Estimates, from a fitted model

Columns: ML-estimated bandgap [electron-volts]; ML-estimated melting point [K]
Bi<sub>0.3</sub>Dy<sub>0.7</sub>VO<sub>4</sub>, 2.82 1700
Y<sub>2</sub>C<sub>0.1</sub>Si<sub>1.9</sub>O<sub>7</sub> [C2/m, no. 12], 7.08 2000
Ba<sub>6</sub>Gd<sub>4</sub>Cl<sub>9</sub>N<sub>5</sub>, 2.58 1300
Cs<sub>3</sub>In<sub>0.6</sub>Sb<sub>1.4</sub>Br<sub>9</sub>, 2.45 880
Bi<sub>2</sub>Pr<sub>0.8</sub>Fe<sub>3.2</sub>Se<sub>9</sub> [Pbam, no. 55], 0.27 1100
Ag5CoO4, 0.83 1000
Ce2Mo3S12, 1.55 1300
LaAl<sub>2</sub>BiO<sub>6</sub>, 3.84 1800